Rough figures, taken from calculations and perturbed at random

| Compound | Space group | Case | Theory | Remark | Result |
|---|---|---|---|---|---|
| rutile GeO2 | - | Sb occupying one Ge site directly beside substitutional As on the Ge site | approximate HSE06 | - | +2/0 level relative to the VBM 3.22 eV |
| monoclinic HfO2 | - | niobium in place of one hafnium atom next to strontium at a hafnium site | approximate HSE06 | - | ε(-1/-2) referenced to the valence band edge 3.89 eV |
| baddeleyite (ZrO2) | - | Si-on-Zr substitution and substitutional Mg on the Zr site on neighbouring sites | approximate HSE06 | the host may rearrange around Mg_Zr–Si_Zr(+1); a lower state of Mg_Zr–Si_Zr(+1) may be missing; the host may rearrange around Mg_Zr–Si_Zr(0) | energy of the +1/0 transition above the valence band top 0.73 eV |
| β-Ga2O3 | C2/m | nearest-neighbour pair of one Zn atom in place of a host Ga atom and the H interstitial | approximate HSE06 | - | position of the +1/0 level above the VBM 0.93 eV |
| wurtzite AlN | P63mc | substitutional Hf on the Al site next to the Zr-on-Al substitution | approximate HSE06 | at or just beyond a band edge in HSE06 | thermodynamic -1/-2 level above the valence band 5.21 eV |
| α-Al2O3 | - | Si occupying one Al site as a nearest neighbour of Ti occupying one Al site | approximate HSE06 | - | transition level above valence band (0/-1) 7.08 eV |
| bulk hexagonal BN | - | N on B's site | approximate HSE06 | the host may rearrange around N_B(-1) | 0/-1 level, VBM-referenced 5.09 eV |
| quartz (SiO2) | P3221 | substitutional F on the O sublattice next to a Zr_Si substitution | approximate HSE06 | - | +1/-1 level relative to the VBM 5.52 eV |